crystal  symmetry  theory  remark  result
a-Ge28Se57Ta15  -  ML-r2SCAN  a learned potential made the glass  static dielectric constant 13.7
orthorhombic Hf3Cr3B8Ru4(101) slab  Pbam, No. 55  ML-RPBE  -  RPBE-calculated oxygen adsorption energy ΔE_O* -1.88 eV
monoclinic KBaIr3AuTl2In2(010) slab  Pm, No. 6  ML-PBEsol  -  surface energy γ 0.68 J/m2
Ag(Sr) alloy at 700 K  -  ML-r2SCAN  -  segregation free energy at grain boundaries (ΔF_seg) -0.87 eV